# Properties predicted by machine learning for materials that may not exist (not simulated directly)

## ScFe16Al12 (I-43m)
ML-r2SCAN results
G-modulus: 64 GPa